# Estimates from a network trained on simulations (not simulated directly)

[ML-r²SCAN] CaAlBi4AtO8 (No. 164), temp. 300 K: lattice contribution to the thermal conductivity with 100 nm grains = 2.20 W/m-K